* RaNi2Pd4O11 (space group P212121): ML-r²SCAN+U heat of formation -1.02 eV per atom
* MnZnNiRuO7 (space group Pmma): ML-r²SCAN+U valence-band hole effective mass 3.16 m₀
* CsY3MgP2S11 (space group R3): ML-r²SCAN+rVV10 electron effective mass m* 1.36 m₀
* amorphous Zn51Sn27Ga22 oxide: ML-r2SCAN (remark: a learned potential made the glass) low-frequency dielectric constant 13.7
* Mg9Sc14Cu6Ag9 (space group P31m): ML-r2SCAN predicted energy band gap 0.00 eV
* NbOsAs (space group F-43m): ML-r2SCAN modulus of rigidity 79 GPa
* Zr5Sb3 (space group Pnma), (011)-oriented surface: ML-r²SCAN+rVV10 specific surface energy 1.47 J m⁻²
* Ta (tantalum) (space group Im-3m), dilute P impurity: ML-r2SCAN enthalpy of solution from the pure element -0.73 eV
* Be2GaPN4 (space group I-4), gallium self-interstitial: ML-r²SCAN with HSE06 band edges (remark: further charges may be stable) trap level Et − Ev (0/+) 4.25 eV
* Si0.43Ti0.37La0.2O1.9 glass: ML-r2SCAN (remark: a learned potential made the glass) formation energy -3.14 eV per atom
* silicon aluminum calcium oxynitride glass (Al/(Si+Al+Ca) = 0.27, Ca/(Si+Al+Ca) = 0.09, N/(N+O) = 0.7): ML-r²SCAN+rVV10 (remark: a learned potential made the glass) formation energy -1.72 eV per atom
* AlP (aluminum phosphide) (space group F-43m), silicon dopant on an aluminum site, under the most favorable growth conditions for the defect: ML-r²SCAN with HSE06 band edges (remark: further charges may be stable) defect formation energy at mid-gap -0.11 eV
* VSi28C3 (space group I-43m), (100) surface: ML-LDA specific surface energy 1.49 J m⁻²
* amorphous Y0.9Al0.1O1.5 gate dielectric on 1L-MoTe2: ML-r²SCAN with hybrid band edges, after melting in r²SCAN (remark: this method failed a lab check) electron tunneling barrier 2.84 eV
* Cd2Si2PdN2O5 (space group Pbam): ML-HSE06 electronic part of the relative permittivity (εel) 4.04
* P-3m1 ThCu2P2(0001) on F-43m CdTe(110): ML-r²SCAN+rVV10 (remark: this method failed a lab check) W_sep 0.53 J m⁻²